Rough figures, taken from calculations and perturbed at random

Crystal	System	Method	Barrier to long-range migration in three dimensions [eV]
rock-salt TiN	H diffusing interstitially	approximate r2SCAN	0.29